Estimated by a model fitted to DFT

Nb on interstitial sites, q = 0 in GaN (wurtzite) was studied in ML-estimated HSE06, where its activation energy for migration equals 1.57 eV.

A single Be atom replacing B directly beside the Sr-on-B substitution in cubic BN was studied in estimated HSE06, where its binding energy with the Fermi level at mid-gap equals -0.87 eV.